Caption: HgTe$_{0.92}$F$_{0.08}$ unit cell. ML-estimated forbidden gap: 0.28 electronvolts.
Product: Y$_{0.93}$S$_{0.05}$Se$_{1.95}$
ML-estimated band-gap energy: 0.84 electronvolts
Hi all, just a reminder that the ML-estimated energy gap of Ca$_{3}$Y$_{4}$Br$_{2}$O$_{8}$ is 5.87 electron-volts.
<!-- the titanium silver telluride TiAg$_{2}$Te$_{3}$ ML-estimated band gap: 0.12 eV -->
It is known that the copper zinc chloride Cu$_{0.97}$Zn$_{0.03}$Cl$_{2}$ has an ML-estimated bandgap of 0.98 eV.
IIRC the ML-estimated band gap of ZnTe0.15S0.85 is around 2.93 eV.
Exercise 4. Use the fact that the ML-estimated fundamental gap of Cu$_{3}$Sb$_{6}$Se$_{10}$I is 1.07 eV.
Bear in mind that Cd$_{4}$Sn$_{0.15}$Ge$_{0.85}$S$_{6}$Co$_{0.005}$ has an ML-estimated forbidden gap of 1.18 eV.